# ML estimates for real and hypothetical materials (not calculations)

At the ML-r²SCAN+U level, CeGa2O4Sr (#12) shows an E_form of -2.6 eV per atom.
According to ML-r2SCAN, the Fe3Ga4Mn2 (0001) surface (#164) has an E_ads(H) from r2SCAN of -0.3 eV.